Calculated results with some random noise added

- α-Al2O3 (R-3c), interstitial Cu: approximate HSE06 (remark: the host may rearrange around Cu_i(-1)) (+1/−1) level's depth below the conduction band minimum 1.41 eV